Task: estimate the ML-r2SCAN meta-GGA result for Y3Si5 on AlN(10-10).
Answer: interface energy 1.46 J m⁻²

Task: estimate the ML-r2SCAN meta-GGA result for an IrGa contact on AlGaN2(000-1).
Answer: interface energy 1.80 J m⁻²

Task: estimate the ML-r2SCAN meta-GGA result for a Nb3Os contact on H-terminated diamond(100).
Answer: interface energy 2.90 J m⁻²

Q: What does ML-r2SCAN meta-GGA give for a PtGe2 contact on AlP(001)?
A: The interface energy is 0.77 J m⁻².

Q: What does ML-r2SCAN meta-GGA give for an Ag3Sn contact on GaN(0001)?
A: The interface energy is 1.35 J m⁻².

Task: estimate the ML-r2SCAN meta-GGA result for ErZn12 on Si(111), with segregated Sr.
Answer: interface energy 0.59 J m⁻²

Q: What does ML-r2SCAN meta-GGA give for an IrGe contact on H-terminated diamond(111)?
A: The interface energy is 0.34 J m⁻².

Task: estimate the ML-r2SCAN meta-GGA result for an IrGe contact on AlSb(001).
Answer: interface energy 0.37 J m⁻²

Q: What does ML-r2SCAN meta-GGA give for a ZrCu5 contact on 6H-SiC(000-1)?
A: The interface energy is 1.38 J m⁻².

Task: estimate the ML-r2SCAN meta-GGA result for a Ta2AlC contact on 3C-SiC(110).
Answer: interface energy 1.70 J m⁻²

Q: What does ML-r2SCAN meta-GGA give for a BeCo contact on Ge(110)?
A: The interface energy is 0.84 J m⁻².

Q: What does ML-r2SCAN meta-GGA give for a Zr5Si3 contact on AlP(110)?
A: The interface energy is 0.65 J m⁻².